Cu5Er4P7 (I-42m) / ML-r²SCAN+rVV10 / cohesive energy (E_coh) 4.92 eV/atom
Ba3In3Al2 (Cmcm) / ML-r2SCAN / cohesive energy (E_coh) 3.03 eV/atom